These calculated values have been blurred a little, so none is exact.

Note on N in place of As or P at the interface of In0.5Al0.5As on InP(001) (1.43×10¹⁴ per cm²): interfacial segregation energy relative to bulk InP with approximate DFT-HSE06 is about -0.38 eV.
Density functional theory with approximate DFT-HSE06 puts the interfacial segregation energy relative to bulk Si0.5Ge0.5 for Sn in place of Ge or Si at the interface of Si0.5Ge0.5 on Si(111) (1.95×10¹⁴ per cm²) (remark: the alloy is an ordered stand-in) at 0.1 eV.
For In incorporated on Ge or Si sites at the boundary between the Si0.75Ge0.25 layer and the underlying Si(110) (1.19×10¹⁴ per cm²) (remark: the alloy is an ordered stand-in), the approximate DFT-r2SCAN interfacial segregation energy relative to bulk Si0.75Ge0.25 is about 0.07 eV.
For Cu as an interstitial at the interface of In0.5Ga0.5As on InP(001) (1.43×10¹⁴ per cm²), the interfacial segregation energy relative to bulk In0.5Ga0.5As expected from approximate DFT-HSE06 is 0.09 eV.
Approximate DFT-r2SCAN | interfacial As-site S in the In0.5Al0.5As/In0.5Ga0.5As(001) heterostructure (0.72×10¹⁴ per cm²) | interfacial segregation energy relative to bulk In0.5Ga0.5As | -0.05 eV
The approximate DFT-r2SCAN prediction for the interfacial segregation energy relative to bulk In0.5Ga0.5P of Bi in place of As or P at the interface of In0.5Ga0.5P on GaAs(001) (0.78×10¹⁴ per cm²) is -0.10 eV.
The approximate DFT-r2SCAN data give the interfacial segregation energy relative to bulk InP for oxygen substituted for arsenic or phosphorus at the interface between In0.5Ga0.5As and the InP(001) substrate (0.72×10¹⁴ per cm²) as 0.0 eV.
[approximate DFT-r2SCAN] The interfacial segregation energy relative to bulk In0.5Ga0.5P for Be replacing Al, Ga or In at the interface of In0.5Al0.5P grown on (001) In0.5Ga0.5P (0.78×10¹⁴ per cm²) is about 0.00 eV.
Density functional theory with approximate DFT-r2SCAN puts the impurity energy at the interface relative to the Ge interior for Sb substituting for Ge at the interface between GaAs and the Ge(001) substrate (0.78×10¹⁴ per cm²) at -0.05 eV.
For the impurity energy at the interface relative to the Si interior for Zn incorporated on Ge or Si sites at the boundary between the Si0.75Ge0.25 layer and the underlying Si(110) (1.19×10¹⁴ per cm²) (remark: the alloy is an ordered stand-in), the approximate DFT-HSE06 value is -0.25 eV.
